Neural-network predictions

Crystal & Space group & Theory & Atomic volume [Å3/atom] \\
\hline
RhAuSn$_{4}$ & P4/mmm & ML-r²SCAN & 23 \\
V$_{3}$C$_{2}$N & P6$_{3}$/mmc & ML-r²SCAN & 8.7 \\